## TiF3 [Cmmm]
ML-r2SCAN+U and HSE06 results
ionic dielectric constant ε_ion: 4.31